| Compound | Symmetry | Functional | Plasma frequency [eV] |
|---|---|---|---|
| monoclinic Li-Ir-Pd-Ru compound Li2IrPd3Ru6 | C2/m | ML-r2SCAN | 4.38 |